These calculated values have been blurred a little, so none is exact

With approximate r2SCAN, we obtain for the B interstitial in Al (fcc) a migration energy (in all three dimensions) of 1.51 eV. With approximate HSE06, we obtain for diffusing Br interstitials, q = -1 in ZrSiO4 (I41/amd) (zircon-type) (remark: In r2SCAN a form with the displaced host atom further from the guest, or the host further rearranged, lies up to 1.1 eV below the lowest compact form) a long-range migration barrier (along [0 0 1]) of 0.37 eV. With approximate r2SCAN, we obtain for Ge on interstitial sites in charge state +2 in Si2N2O (Cmc21) (orthorhombic) a migration barrier (along [0 0 1]) of 1.07 eV. With approximate r2SCAN, we obtain for interstitially diffusing Co carrying total charge 0 in YF3 (orthorhombic, unpaired electrons: 1) a diffusion barrier (along [0 1 0]) of 0.33 eV. With approximate HSE06, we obtain for nitrogen hopping via vacancies in SnO2 (P42/mnm) (rutile, on O's site, paired with a vacancy of O, charge +1) a diffusion barrier (along [0 0 1]) of 2.22 eV. Calculations on mobile interstitial Sb in the -1 charge state in β-Si3N4 with approximate r2SCAN yield a migration energy (along [0 0 1]) of 0.46 eV. With approximate r2SCAN, we obtain for interstitial Pt diffusion in Ga2O3 (C2/m) (β-phase, charge +2) a migration energy (along [0 1 0]) of 1.22 eV. Calculations on Ti on interstitial sites carrying total charge +2 in rutile GeO2 with approximate HSE06 (remark: At the highest saddle the closed shell isn't the lowest electronic state) yield a rate-limiting migration barrier (along [0 0 1]) of 2.2 eV. With approximate r2SCAN, we obtain for interstitial La atoms carrying total charge +3 in BeO (wurtzite) a migration barrier (in all three dimensions) of 3.25 eV. With approximate r2SCAN, we obtain for vanadium interstitial migration in monoclinic zirconia (2+ charge state, unpaired electrons: 3) a migration barrier Em in the [1 0 1] direction of 2.79 eV. Calculations on F(O) diffusing via V(O) in charge state +1 in bixbyite In2O3 with approximate r2SCAN (remark: r2SCAN's barrier changed by -0.48 eV from the smaller supercell to the larger, so it may not be converged in the cell's size; The final single points moved r2SCAN's barrier by +0.17 eV, so it depends on the k-points, or on which electronic state a run finds; At the lowest form or the saddle a carrier is only weakly bound, and spreads over much of the supercell) yield a migration barrier (in all three dimensions) of 1.42 eV. Calculations on Sn migration by the interstitial mechanism in CaF2 (Fm-3m) (fluorite-type, charge +2) with approximate r2SCAN (remark: r2SCAN's barrier changed by -0.37 eV from the smaller supercell to the larger, so it may not be converged in the cell's size) yield a rate-limiting migration barrier (in all three dimensions) of 2.72 eV.